Estimates for ideal, clean interfaces

## Fd-3m LiZn(100) on Pm-3m TiRu(100)
surrogate r2SCAN+rVV10 results
work of separation (WoS): 3.8 J m-2